Predictions of a model fitted to DFT for real and hypothetical materials (not first-principles results)

Crystal & Space group & Theory & Result \\
\hline
BaLaReN$_{4}$ & P2$_{1}$/m & ML-r2SCAN shifted to the HSE06 gap & Abbe number 14.2 \\
La2MgGa3 & P-6m2 & ML-r2SCAN & rms Fermi velocity 3.66 ×10⁵ m/s \\
Mg4Pb16Se15O5 & P321 & ML-r2SCAN shifted to the HSE06 gap+SOC & birefringence at long wavelengths 0.134 \\
PbSb$_{2}$ & P4/nmm & ML-r2SCAN+rVV10 & hydrostatic bulk modulus 45 GPa \\
Zr$_{4}$Mn$_{5}$Al & P4/mmm & ML-r2SCAN & spin polarisation at Fermi level -17 % \\
LaYIr$_{2}$P$_{2}$O$_{2}$ & P4mm & ML-r2SCAN & states at the Fermi level 0.254 per eV per atom \\
Fr2TeO3 & P-3m1 & ML-r2SCAN+rVV10 shifted to the HSE06 gap & refractive index at 589 nm (across c) 1.84 \\
SrVSnO$_{4}$ & Pm & ML-r2SCAN+U shifted to the HSE06 gap & refractive index at long wavelengths 2.38 \\